To the reader: each result here is what a machine-learned model estimates the named functional would give, not a calculation or measurement. Some random noise has been added.

For an interface holding N at 0.14 monolayer coverage between Ni(111) and rhombohedral trifluoride-type AlF3(11-20) (remark: not checked against measurements), the work of separation expected from ML-estimated r2SCAN is 0.4 J/m².
Entry for a layer of Au(111) on a substrate of YVO4(100) (zircon structure) with S impurities at 1.1e15 cm⁻² sandwiched between them (remark: this method failed a lab check: a work of adhesion's change between two substrates): ML-estimated r2SCAN+rVV10 interfacial work of separation (both surfaces relaxed, impurity retained by the one that binds it more strongly) = 0.4 J/m².
The entry for the TiN(001)/Nb2O5(111) (B-type pentoxide structure) junction incorporating N at a coverage of 0.36 ML (remark: not checked against measurements) records the ML-estimated r2SCAN film-substrate work of separation (including relaxation, with the impurity remaining on the surface where it is more stable) as about 0.3 J/m².
The ML-estimated r2SCAN+rVV10 prediction for the interfacial work of separation (both surfaces relaxed, impurity retained by the one that binds it more strongly) of the Al(001)/Al-ended AlB2(0001) (aluminium diboride structure) stack with 2.1e14 Cl atoms per square centimetre between the layers (remark: this method has passed no lab check, and failed one on pairs that react) is about 1.3 J/m2.
Checked the ML-estimated r2SCAN+rVV10 relaxed separation energy per unit area for the Ta(110)/Co2Si-type Ni2Si(100) junction incorporating a sheet density of 3.9e14 Mn atoms per cm² (remark: this method has passed no lab check, and failed one on pairs that react) and got 4.9 J/m2.
The relaxed work of separation for the Co(0001)/fluorite-type CaF2(111) interface after the addition of 0.21 ML of Si (remark: not checked against measurements), according to ML-estimated r2SCAN, is about 0.68 J/m².
Property: film-substrate work of separation (including relaxation, with the impurity remaining on the surface where it is more stable); system: Sn(100) on Ti-ended Ti5Si3(0001) (Mn5Si3 structure) with 6.3e14 F atoms per square centimetre trapped beneath the film (remark: not checked against measurements); ML-estimated r2SCAN value: 0.6 J/m².
This section concerns Cu(001) bonded to baddeleyite-type HfO2(-111) with 9.2 atoms of B per square nanometre in between (remark: not checked against measurements), whose relaxed work of separation (cost per unit area of detaching the film, with the impurity on the more favourable face) in ML-estimated r2SCAN is about 1.1 J/m2.
Question: For β-YF3-type YF3(001) coated with Os(0001), with 6.9 atoms/nm² of F at the boundary (remark: this method failed a lab check: a work of adhesion's change between two substrates), what is the work of separation after relaxation in ML-estimated r2SCAN+rVV10? Answer: 1.06 J/m².
For the impurity-modified work of separation for La2SiO5(-101) (X1 oxyorthosilicate structure) coated with In(101), with N at 0.57 monolayer coverage at the boundary (remark: not checked against measurements), the ML-estimated r2SCAN value is 0.4 J/m².
When a film of W(110) on molybdenum disilicide-type WSi2(101) with F at 9.3 atoms per nm² at the interface (remark: not checked against measurements) is treated with ML-estimated r2SCAN, the relaxed separation energy per unit area is 0.5 J/m².
With ML-estimated r2SCAN+rVV10, the impurity-modified work of separation for the Pd(111)-on-ZnO(10-10) (wurtzite structure) interface carrying S at 4.0 atoms per nm² (remark: this method failed a lab check: a work of adhesion's change between two substrates) is 0.6 J/m2.
Modelling an overlayer of In(101) on TaN(110) (rock salt structure) with 11.0 O atoms per square nanometre at the buried interface (remark: not checked against measurements) with ML-estimated r2SCAN, one finds that the relaxed work of separation (cost per unit area of detaching the film, with the impurity on the more favourable face) is 0.3 J/m2.
In the case of Al3Sc(111) on α-cristobalite-type SiO2(001) with 7.0 atoms of N per square nanometre where the two meet (remark: not checked against measurements), the relaxed interfacial work of separation from ML-estimated r2SCAN is 2.95 J/m2.
The ML-estimated r2SCAN functional places the relaxed work of separation for Cr(110) bonded to VC(110) (rock salt structure) with a sheet density of 9.6e14 Mg atoms per cm² in between (remark: not checked against measurements) at about 2.5 J/m².
System: the CoAl(110)/TiSi2(001) (C54 structure) boundary decorated with N at 3/4 monolayer coverage (remark: not checked against measurements); functional: ML-estimated r2SCAN; film-substrate work of separation (including relaxation, with the impurity remaining on the surface where it is more stable): 1.1 J/m2.
At the ML-estimated r2SCAN level, the work of separation for the Ir(111)-on-CaWO4(001) (scheelite structure) interface carrying a sheet density of 1.3e15 N atoms per cm² (remark: not checked against measurements) is about 0.0 J/m2.
Q: What is the ML-estimated r2SCAN work of separation after relaxation for the Pt(111)/La2O3(0001) (A-type sesquioxide structure) boundary decorated with S at a dose of 5.3e14 cm^-2 (remark: not checked against measurements)? A: about 0.3 J/m2.
